# Machine-learning estimates for real and hypothetical materials

ML-r²SCAN+rVV10 run on Cu2La2O5 (space group #12) finished: bulk modulus = 139 GPa
ML-r²SCAN run on Ge2In4Y3 (space group #12) finished: elastic shear modulus = 31.5 GPa
ML-r²SCAN run on Ba7La8Pd8Rh7Sb3 (space group #166) finished: Drude plasma frequency = 1.80 eV
ML-r²SCAN+rVV10 run on TiN(100) contact to 1L HfSe2 finished: unrelaxed work of adhesion = 0.90 J/m²
ML-HSE06+D3 run on ClCoSbSe2 (space group #11) finished: estimated electronic band gap = 1.37 eV
ML-r²SCAN+rVV10 run on Mn3Sb4(P2Ag4)2(OAg)2S8 (space group P-1), (001) surface, from the bulk band edges finished: ionization energy = 5.20 eV
ML-r²SCAN+rVV10 run on LaMgAlSe4 (space group Imma) finished: hole effective mass mp* = 1.03 m0
ML-r²SCAN run on CuSmSrTe3 (space group #62) (remark: 4f levels left out) finished: estimated electronic band gap = 0.88 eV
ML-r²SCAN run on Al3LaPd9 (space group #12) finished: ΔHf = -0.77 eV/atom
ML-r²SCAN run on amorphous Si88Y12 oxynitride with 26% N (remark: a learned potential made the glass) finished: DC dielectric constant = 6.54
ML-r²SCAN+U run on B2CoO6Si (space group #148), at T = 300 K finished: κL (isotopically pure) = 21.4 W m-1 K-1
ML-r²SCAN run on Ir3Rh5 (space group #65) finished: Drude plasma frequency = 8.65 eV